Wherever a method is named below, the value is a machine-learned estimate of what it would give, not a calculation or measurement. Some random noise has been added.

Checked the surrogate HSE06 binding energy (energy released when two neutral defects form a neutral pair) for the nearest-neighbour configuration of the O-on-Si substitution and one Pd atom in place of a host Si atom in silicon and got 2.1 eV.
[surrogate HSE06] The neutral complex binding energy for a single Ru atom replacing Ge immediately neighbouring the W interstitial in SiGe is 1.6 eV.
System: the Ta-on-Ge substitution and one Al atom in place of a host Ge atom on neighbouring sites in Ge (Fd-3m); functional: surrogate HSE06; pair binding energy (energy of the isolated neutral defects minus that of the neutral pair): about 0.2 eV.
Checked the surrogate HSE06 pair stabilization energy (energy saved by combining two neutral defects into a neutral complex) for an interstitial Pt atom and one Li atom in place of a host Ge atom side by side in Ge (Fd-3m) and got about 3.33 eV.
Surrogate HSE06 predicts the trap binding energy (last interstitial only, all species neutral, positive if trapped) for the complex formed when an extra Cl atom between lattice sites joins a vacant site bordered by two Se in substitutional positions in germanium to be 3.05 eV.
